Estimates from a network trained on simulations for materials that may not exist (not first-principles results)

We ran ML-r²SCAN on K2TlPSe4 (I-42m) and found that its conduction-band effective mass along c is 0.62 mₑ.